Rough figures, taken from calculations and perturbed at random

Within approximate HSE06, the Ti_Si–P_Si center in 4H-SiC is found to have a transition level above valence band (+1/0) of 2.63 eV.
The Fᵢ–Ba_Hf center in monoclinic HfO₂ was studied in approximate HSE06 (remark: Ba_Hf–F_i can rearrange into a lower defect; the host may rearrange around Ba_Hf(+1); a lower state of Ba_Hf(+1) may be missing; F_i(+1) can rearrange into a lower defect; F_i can rearrange into a lower defect), where its binding energy (positive if they attract) (Fermi level at the host's own trapped hole's level) equals 0.34 eV.
Within approximate HSE06, the Si_Al–Ca_Al center in corundum (Al₂O₃) is found to have a binding energy (positive if they attract) (Ca_Al(+1) + Si_Al(+1) → Ca_Al–Si_Al(+2)) of 0.14 eV.